# Approximate values from a learned model (not first-principles results)

TaNi$_{2}$Ga/Si(110) contact
functional: ML-r2SCAN meta-GGA
γ$_{int}$: 0.40 J/m²

Pd$_{3}$Sn/c-BN(110) contact
functional: ML-r2SCAN meta-GGA
γ$_{int}$: 3.91 J/m²

PtGe2 on 3C-SiC(001)
functional: ML-r2SCAN meta-GGA
γ$_{int}$: 1.00 J/m²

ScPt on InGaP2(001)
functional: ML-r2SCAN meta-GGA
γ$_{int}$: 0.13 J/m²

AuCu/GaAs(110) contact
functional: ML-r2SCAN meta-GGA
γ$_{int}$: 0.83 J/m²

Ta$_{2}$B/3C-SiC(110) contact
functional: ML-r2SCAN meta-GGA
γ$_{int}$: 2.50 J/m²

Zr$_{2}$Cu/AlN(000$\bar{1}$) contact
functional: ML-r2SCAN meta-GGA
γ$_{int}$: 1.46 J/m²

Ca$_{5}$Sb$_{3}$/InP(100) contact
functional: ML-r2SCAN meta-GGA
γ$_{int}$: -0.40 J/m²

Nb2Se on 4H-SiC(0001)
functional: ML-r2SCAN meta-GGA
γ$_{int}$: 1.62 J/m²

TaNi$_{2}$Ga/Si(111) contact, with segregated Mg
functional: ML-r2SCAN meta-GGA
γ$_{int}$: 0.19 J/m²

PtIn2 on O-terminated diamond(001)
functional: ML-r2SCAN meta-GGA
γ$_{int}$: -1.48 J/m²

Pd/O-terminated diamond(100) contact
functional: ML-r2SCAN meta-GGA
γ$_{int}$: 0.22 J/m²

Ni3Ge on AlP(001)
functional: ML-r2SCAN meta-GGA
γ$_{int}$: 0.97 J/m²

VCoSi/GaAs(110) contact
functional: ML-r2SCAN meta-GGA
γ$_{int}$: 1.81 J/m²

Ta$_{3}$Sn/AlAs(001) contact
functional: ML-r2SCAN meta-GGA
γ$_{int}$: 0.99 J/m²

ZrGa$_{2}$/ZnSe(001) contact
functional: ML-r2SCAN meta-GGA
γ$_{int}$: 0.31 J/m²

V$_{3}$Sb/GaN(10$\bar{1}$0) contact
functional: ML-r2SCAN meta-GGA
γ$_{int}$: 1.45 J/m²

La$_{2}$Sb/ZnO(10$\bar{1}$0) contact
functional: ML-r2SCAN meta-GGA
γ$_{int}$: -4.26 J/m²

Pd$_{2}$Ge/CdZnTe$_{2}$(001) contact
functional: ML-r2SCAN meta-GGA
γ$_{int}$: 0.89 J/m²

Ti$_{3}$Cu$_{4}$/CdS(10$\bar{1}$0) contact
functional: ML-r2SCAN meta-GGA
γ$_{int}$: -0.81 J/m²

YB$_{12}$/InAlP$_{2}$(110) contact
functional: ML-r2SCAN meta-GGA
γ$_{int}$: 1.59 J/m²

VRh$_{3}$/ZnSe(110) contact
functional: ML-r2SCAN meta-GGA
γ$_{int}$: 1.12 J/m²

Mg$_{2}$La/diamond(100) contact
functional: ML-r2SCAN meta-GGA
γ$_{int}$: 3.08 J/m²

VH$_{2}$/GaN(10$\bar{1}$0) contact
functional: ML-r2SCAN meta-GGA
γ$_{int}$: 1.62 J/m²